Surrogate-model predictions

RuO$_{2}$(100)/Nb$_{3}$Au(100) interface by estimated r2SCAN+rVV10 → work of separation W$_{sep}$ 5.23 J m⁻²
P-6m2 MoP(10-11) on I41/amd ZrSiO4(100) by estimated r2SCAN+rVV10 (remark: this method failed a lab check: work of separation) → work of separation W$_{sep}$ 1.06 J m⁻²
VB$_{2}$(10-12)/BaHCl(001) interface by estimated r2SCAN+rVV10 (remark: this method failed a lab check: work of separation) → work of separation W$_{sep}$ 0.8 J m⁻²
I41md TaAs(001) on P63mc CdS(11-20) by estimated r2SCAN+rVV10 (remark: this method failed a lab check: work of separation) → work of separation W$_{sep}$ 1.99 J m⁻²
MgAg(110)/TaTe$_{4}$(100) interface by estimated r2SCAN+rVV10 → work of separation W$_{sep}$ 0.92 J m⁻²
ScSi(111)/LaRh(010) interface by estimated r2SCAN+rVV10 → work of separation W$_{sep}$ 1.8 J m⁻²
NiSi$_{2}$(111)/Ti$_{2}$AlN(0001) interface by estimated r2SCAN+rVV10 → work of separation W$_{sep}$ 4.09 J m⁻²
RuB$_{2}$(001)/TiB(210) interface by estimated r2SCAN+rVV10 → work of separation W$_{sep}$ 4.36 J m⁻²
Hf$_{5}$Ge$_{3}$(0001)/SrZn$_{2}$P$_{2}$(0001) interface by estimated r2SCAN+rVV10 (remark: this method failed a lab check: work of separation) → work of separation W$_{sep}$ 2.19 J m⁻²
ScRh$_{3}$(110)/GaP(110) interface by estimated r2SCAN+rVV10 (remark: this method failed a lab check: work of separation) → work of separation W$_{sep}$ 3.35 J m⁻²
interface between Ca(111) and rock salt-type KBr(110) by estimated r2SCAN+rVV10 (remark: this method failed a lab check: a work of adhesion's change between two substrates) → work of separation W$_{sep}$ 0.37 J m⁻²
CuS(0001)/TaS$_{2}$(0001) interface by estimated r2SCAN+rVV10 → work of separation W$_{sep}$ 0.91 J m⁻²